Values estimated by a neural network for known or invented materials (not calculations):

| compound | space group | method | result |
|---|---|---|---|
| Al2Ni2Mo3O11 | P4/mmm | ML-r2SCAN+U | vibrational free energy (600 K) -16 meV/atom |
| Nb5Si3NiSb3 | Cmcm | ML-r2SCAN+rVV10 | highest plasma frequency 2.65 eV |